{"compound": "amorphous Zr59La30Te11 oxide", "method": "ML-r²SCAN", "remark": "a learned potential made the glass", "static relative permittivity": 22.9}
{"compound": "amorphous Si46Ca39Sr15 oxide", "method": "ML-r²SCAN", "remark": "a learned potential made the glass", "static relative permittivity": 9.3}
{"compound": "amorphous 32.5La2O3–39.7SiO2–27.8ZrO2 (mol%)", "method": "ML-r²SCAN", "remark": "a learned potential made the glass", "static relative permittivity": 18.1}
{"compound": "amorphous Hf51Al28Zr13Nb8 oxide", "method": "ML-r²SCAN", "remark": "a learned potential made the glass", "static relative permittivity": 17.5}